Estimated by a model fitted to DFT

{"compound": "beta-gallium(III) oxide", "system": "complex of a Li atom occupying a Ga lattice site and Ga on the O site (Li(Ga)–Ga(O))", "method": "ML-HSE06", "pairing energy for Ga(O)× + Li(Ga)′′ → (Ga(O)-Li(Ga))′′ (> 0 is attractive) [eV]": 0.67}
{"compound": "InGaZnO₄ (IGZO)", "space_group": "P2/m", "system": "complex of the O vacancy and a Sc atom occupying a Ga lattice site (V(O)–Sc(Ga)), an ordered alloy", "method": "surrogate HSE06", "pairing energy for Sc(Ga)× + V(O)•• → (Sc(Ga)-V(O))•• (> 0 is attractive) [eV]": -0.1}
{"compound": "monoclinic ZrO2", "space_group": "P21/c", "system": "interstitial Co next to interstitial H", "method": "ML-predicted HSE06", "pairing energy for Fermi level in the middle of the gap (> 0 is attractive) [eV]": -0.04}
{"compound": "beta-silicon nitride", "system": "complex of the Si vacancy and a Ta atom occupying a Si lattice site (V(Si)–Ta(Si))", "method": "surrogate HSE06", "pairing energy for Ta(Si)• + V(Si)′ → (Ta(Si)-V(Si))× (> 0 is attractive) [eV]": 1.96}
{"compound": "wurtzite gallium(III) nitride", "space_group": "P6₃mc", "system": "complex of interstitial N and an interstitial Li atom (Nᵢ–Liᵢ)", "method": "ML-estimated HSE06", "pairing energy for Fermi level at the conduction band minimum (> 0 is attractive) [eV]": 1.4}
{"compound": "α-quartz silicon dioxide", "space_group": "P3₂21", "system": "complex of a Te atom occupying an O lattice site and a Hf atom occupying a Si lattice site (Te(O)–Hf(Si))", "method": "ML-HSE06", "pairing energy for Fermi level in the middle of the gap (> 0 is attractive) [eV]": 0.44}
{"compound": "CuAu-I ordered In₀.₅Ga₀.₅As", "system": "complex of a Mo atom occupying an In lattice site and a F atom occupying an As lattice site (Mo(In)–F(As)), an ordered alloy", "method": "surrogate HSE06", "pairing energy for F(As)× + Mo(In)• → (F(As)-Mo(In))• (> 0 is attractive) [eV]": 0.59}
{"compound": "h-boron nitride", "system": "complex of an Y atom occupying a B lattice site and N on the B site (Y(B)–N(B))", "method": "surrogate HSE06", "pairing energy for N(B)′ + Y(B)× → (N(B)-Y(B))′ (> 0 is attractive) [eV]": 2.18}
{"compound": "α-aluminum oxide", "space_group": "R-3c", "system": "complex of a Fe atom occupying an Al lattice site and a C atom occupying an O lattice site (Fe(Al)–C(O))", "method": "ML-estimated HSE06", "pairing energy for C(O)• + Fe(Al)× → (C(O)-Fe(Al))• (> 0 is attractive) [eV]": 1.81}
{"compound": "wurtzite AlN", "space_group": "P63mc", "system": "P on Al's site next to a vacancy of N", "method": "surrogate HSE06", "pairing energy for P(Al)× + V(N)• → (P(Al)-V(N))• (> 0 is attractive) [eV]": 1.98}
{"compound": "beta-silicon carbide", "system": "complex of an interstitial O atom and a B atom occupying a Si lattice site (Oᵢ–B(Si))", "method": "estimated HSE06", "pairing energy for B(Si)× + Oᵢ• → (B(Si)-Oᵢ)• (> 0 is attractive) [eV]": 1.88}
{"compound": "CaF2", "space_group": "Fm-3m", "system": "Na on Ca's site next to Zr on Ca's site", "method": "ML-estimated HSE06", "pairing energy for Na(Ca)′ + Zr(Ca)• → (Na(Ca)-Zr(Ca))× (> 0 is attractive) [eV]": 0.51}